Surrogate-model predictions

{"compound": "β-Ga2O3", "system": "1NN complex of interstitial O with the Li-on-Ga substitution", "method": "ML-predicted HSE06", "binding energy for E_F pinned at the host's own trapped hole's level [eV]": 1.68}
{"compound": "4H-SiC", "system": "Te replacing a C atom paired with a Cr atom at an interstitial site", "method": "surrogate HSE06", "binding energy for E_F pinned at the valence band's top [eV]": -1.5}
{"compound": "sapphire (Al2O3)", "system": "extra, interstitial F atom beside a Cu atom at an interstitial site", "method": "ML-HSE06", "stabilization energy of the pair in Cu_i(+3) + F_i(0) → Cu_i–F_i(+3) [eV]": 0.31}
{"compound": "monoclinic HfO2", "system": "Re on the Hf sublattice and an interstitial Mn atom on neighbouring sites", "method": "ML-predicted HSE06", "neutral binding energy [eV]": 0.78}
{"compound": "diamond cubic Si", "system": "P on the Si site beside Ag on the Si site", "method": "ML-predicted HSE06", "remark": "shallow levels aren't counted", "0/-1 transition level relative to the CBM (downward) [eV]": 0.29}
{"compound": "wurtzite GaN", "system": "Ni at a site normally held by Ga as a nearest neighbour of one Ca atom in place of a host Ga atom", "method": "surrogate HSE06", "remark": "shallow levels aren't counted", "0/-1 level relative to the VBM [eV]": 0.87}
{"compound": "monoclinic ZrO2", "system": "I_O-Y_Zr complex", "method": "ML-predicted HSE06", "charge-conserving binding energy for I_O(+1) + Y_Zr(-1) → I_O–Y_Zr(0) [eV]": 0.52}